K₃Cu₂SbO₆ (#12) | ML-r2SCAN | Young modulus 114 GPa
K5GeP3 (P21/c) | ML-r2SCAN+rVV10 | Young modulus 32.2 GPa
Mo5O12F6 (P1) | ML-r2SCAN+rVV10 | Young modulus 64 GPa
MgAlNOF₆ (#62) | ML-r2SCAN+rVV10 | Young modulus 83 GPa